Surrogate-model predictions

Calculations on Ti interstitial carrying total charge 0 in SiC (space group P63mc) (4H) with ML-r2SCAN yield a migration barrier of 2.72 eV.